Estimates for ideal, clean interfaces

{"formula": "rhombohedral ScAlCO(01-12) with a Td-WTe2(001) overlayer", "xc": "surrogate r2SCAN+rVV10", "remark": "this method failed a lab check: work of separation", "separation work [J m⁻²]": 0.5}
{"formula": "cubic InP(110) with a cubic ScPt(110) overlayer", "xc": "surrogate r2SCAN+rVV10", "remark": "this method failed a lab check: work of separation", "separation work [J m⁻²]": 2}
{"formula": "tetragonal CuMnAs(100) with a cubic YZn(110) overlayer", "xc": "surrogate r2SCAN+rVV10", "separation work [J m⁻²]": 2.3}
{"formula": "hexagonal Mg(10-10) with a cubic ZrMo2(100) overlayer", "xc": "surrogate r2SCAN+rVV10", "separation work [J m⁻²]": 2.8}
{"formula": "Ca(001) on IrSi(011) (MnP structure)", "xc": "surrogate r2SCAN+rVV10", "remark": "this method has passed no lab check, and failed one on pairs that react", "ideal work of separation (W_sep) [J m⁻²]": 2.6}
{"formula": "hexagonal LaCu2(10-11) with an orthorhombic IrGe(101) overlayer", "xc": "surrogate r2SCAN+rVV10", "separation work [J m⁻²]": 2.8}
{"formula": "monoclinic Nb2Se(001) with a hexagonal C(0001) overlayer", "xc": "surrogate r2SCAN+rVV10", "separation work [J m⁻²]": 0.4}
{"formula": "orthorhombic SrCaSi(100) with a L12 ThRh3(111) overlayer", "xc": "surrogate r2SCAN+rVV10", "remark": "this method failed a lab check: work of separation", "separation work [J m⁻²]": 2.3}
{"formula": "Fm-3m YH2(111) on P-3m1 Ba5Nb4O15(0001)", "xc": "surrogate r2SCAN+rVV10", "remark": "this method failed a lab check: work of separation", "separation work [J m⁻²]": 0.7}
{"formula": "rhombohedral RbHoO2(10-11) with a hexagonal YGa2(10-11) overlayer", "xc": "surrogate r2SCAN+rVV10", "remark": "this method failed a lab check: work of separation", "separation work [J m⁻²]": 0.9}
{"formula": "CuZn(110) deposited on FeB-type TiSi(001)", "xc": "surrogate r2SCAN+rVV10", "remark": "this method has passed no lab check, and failed one on pairs that react", "ideal work of separation (W_sep) [J m⁻²]": 2.7}
{"formula": "hexagonal NdGa2(0001) with a monoclinic TaSe3(10-2) overlayer", "xc": "surrogate r2SCAN+rVV10", "separation work [J m⁻²]": 2}
{"formula": "Pa-3 PdSb2(111) on Fm-3m PtSn2(111)", "xc": "surrogate r2SCAN+rVV10", "separation work [J m⁻²]": 2}
{"formula": "hexagonal InGaO3(0001) with a cubic RbF(100) overlayer", "xc": "surrogate r2SCAN+rVV10", "separation work [J m⁻²]": 0.5}
{"formula": "fcc Cu(110) with an orthorhombic Co2Si(100) overlayer", "xc": "surrogate r2SCAN+rVV10", "separation work [J m⁻²]": 4.2}
{"formula": "rhombohedral MoS2(0001) with a monoclinic ZnSiO3(100) overlayer", "xc": "surrogate r2SCAN+rVV10", "separation work [J m⁻²]": 0.5}